Output of a DFT surrogate for known or invented materials

compound; symmetry; system; functional; remark; result
LaIr2 on F-terminated diamond(111); -; -; ML-DFT (r2SCAN); -; interface energy -4.42 J/m²
cubic Si(110)/hexagonal Ba4Ta2O9(10-10) interface; -; -; ML-r²SCAN+rVV10 with HSE06 band edges; -; valence offset (film less substrate) 2.11 eV
CsNbB2O6; No. 31; (120) surface; ML-DFT (r2SCAN); -; surface energy 0.60 J/m²
Ba5As3F; No. 140; interstitial fluorine diffusion, ion charge: -1, path: the easiest; ML-HSE06 on a learned potential's paths; -; migration barrier 0.56 eV
Cu(111)/rhombohedral trifluoride-structured AlF3(10−10); -; -; ML-r²SCAN+rVV10 with HSE06 band edges; -; electron barrier 2.50 eV
Na3Sr3InP4; No. 186; -; ML-DFT (r2SCAN); -; mean electron effective mass 0.258 electron masses
LaInO3/SrZr0.75Hf0.25O3 interface, pseudomorphic on Sr0.5Pb0.5Hf0.75Sn0.25O3(001); -; -; an ML model of a dielectric-dependent hybrid + SOC; this method failed a lab check; hole barrier from the first layer into the second 0.69 eV
CaPdO3; Pnma; (010) surface; ML-RPBE; -; adsorption energy of Cl by RPBE -0.33 eV
film of Ta2AlC on c-BN(110); -; -; ML-r²SCAN with HSE06 band edges; this method failed a lab check; electron barrier 3.07 eV
GeRh5Zn2; No. 139; -; ML-DFT (r2SCAN); -; shear modulus 90 GPa
Ba3ZrTa2C4; No. 29; -; ML-DFT (r2SCAN); -; shear modulus 23.8 GPa
a-S58As22Si20; -; -; ML-r²SCAN+rVV10; a learned potential made the glass; Young's modulus 13.2 GPa
Y2ZnGa2O7; P1; -; ML-DFT (r2SCAN); -; electronic permittivity by r2SCAN 3.84
Ti2TaRu5B2; No. 127; -; ML-DFT (r2SCAN); -; shear modulus 149 GPa
Fdd2 Sr3As4(010) on Cmce BaB2Se6(001); -; -; ML-r²SCAN+rVV10; this method failed a lab check; work of separation 0.51 J/m²
MgS0.625Se0.125Te0.25/Hg0.25Cd0.3125Mg0.4375Se on InP(001); -; -; ML-HSE06 + SOC; this method failed a lab check; electron barrier from the first layer into the second -1.27 eV
Fr2Tl8Al10HfGe9S40; P1; -; ML-hybrid DFT (HSE06); without LO-TO splitting; highest zone-center phonon frequency 506 cm⁻¹
film of HfRh3 on diamond(001); -; -; ML-r²SCAN with HSE06 band edges; this method failed a lab check; electron barrier 4.32 eV
S in the W matrix (T = 850 K); -; -; ML-DFT (r2SCAN); -; free energy of segregation to grain boundaries -2.88 eV
Pd5Pt3; No. 65; neutral missing palladium atom, palladium-rich environment; ML-DFT (r2SCAN); -; formation energy 0.97 eV
film of Hf5Ge3 on InAlP2(110); -; -; ML-DFT (r2SCAN); -; interface energy 0.31 J/m²
Mn3AlAs3; No. 136; -; ML-r²SCAN and r²SCAN+rVV10; -; static dielectric constant 16.7
Fe2CoPd2; No. 139; -; ML-DFT (r2SCAN); -; formation energy -0.10 eV per atom
monolayer antimonene on Ir(110); -; -; ML-r²SCAN+rVV10; -; unrelaxed work of separation 3.72 J/m²
a-Si0.36H0.64 (1.916 g/cc); -; -; ML-r²SCAN+rVV10; a learned potential made the glass; formation energy 0.10 eV/atom
C7H13NO2; No. 2; (010) surface; ML-RPBE; -; adsorption energy of N2 by RPBE 2.40 eV
CdInSbTe; No. 160; -; ML-DFT (r2SCAN); -; shear modulus 18.3 GPa
MgSnS; No. 38; -; ML-hybrid DFT (HSE06); -; predicted band gap 0.00 eV
La6CrO12; No. 148; -; ML-r²SCAN, quasi-harmonic to first order; -; mean linear thermal expansion at 300 K by r2SCAN 11.1 10⁻⁶/K
Cr2Al4O9; No. 55; (211) surface; ML-r²SCAN+rVV10; -; ionization potential 5.77 eV
Se2O5; P21; O vacancy; ML-hybrid DFT (HSE06); further charges may be stable; transition level above valence band (0/-1) 2.99 eV
Ca3Rh2; No. 148; (10-11) surface; ML-DFT (r2SCAN); -; adsorption energy of F by r2SCAN -2.84 eV